A fitted model's guesses for possibly hypothetical materials:

We ran ML-HSE06 with spin–orbit coupling on the Ge₀.₉₀₆₂₅Si₀.₀₉₃₇₅/Ge₀.₃₇₅Si₀.₆₂₅ heterojunction on GaAs₀.₅P₀.₅(001) (remark: this method failed a lab check) and found that its valence-band edge of Si₀.₀₉₃₇₅Ge₀.₉₀₆₂₅ above that of Si₀.₆₂₅Ge₀.₃₇₅ is 0.5 eV. We ran ML-r2SCAN+rVV10 on Pr₄O₄(PO₄)Cl [Pmn2₁] (remark: 4f levels left out) and found that its predicted VBM–CBM gap is 4.9 eV.